Surrogate-model predictions

monoclinic zirconium oxide [#14], V_O-V_O associate by ML-hybrid DFT (HSE06) -> pairing energy (positive if bound) for EF at midgap -0.45 eV
rhombohedral lanthanum aluminum oxide, Cd_La-Hf_Al associate by ML-hybrid DFT (HSE06) (remark: shallow levels aren't counted) -> charge-state transition level (+/0) referenced to the VBM 0.41 eV
zircon-type hafnium orthosilicate, In_Si-La_Hf associate by ML-predicted hybrid DFT (HSE06) -> pairing energy (positive if bound) for In_Si⁰ + La_Hf⁺ -> (In_Si-La_Hf)⁺ 0.23 eV
zinc-blende cadmium telluride, vacancy-assisted diffusion of substitutional Re on Cd sites, net charge 0 by estimated hybrid DFT (HSE06) -> migration barrier 1.94 eV
rock-salt magnesia, Fe_i-Ni_i associate by ML-predicted hybrid DFT (HSE06) -> pairing energy (positive if bound) for Fe_i²⁺ + Ni_i⁺ -> (Fe_i-Ni_i)³⁺ -0.59 eV
zinc-blende indium(III) phosphide [#216], Fe_In-N_i associate by estimated hybrid DFT (HSE06) (remark: shallow levels aren't counted) -> charge-state transition level (+/0) referenced to the VBM 0.15 eV
wurtzite zinc(II) oxide, vacancy-assisted diffusion of substitutional As on O sites, singly positive by ML-estimated DFT (r2SCAN) -> migration barrier 2 eV
beta-gallia, Li_Ga-Ta_Ga associate by estimated hybrid DFT (HSE06) -> pairing energy (positive if bound) for EF at the CBM 0.83 eV